# Approximate values from a learned model

compound, space group, method, electron band mass [m₀]
monoclinic Y4N3Se2S2, C2/m, ML-r2SCAN+rVV10, 2.65
monoclinic CsRbAgBi, P2_1/m, ML-r2SCAN+rVV10, 0.273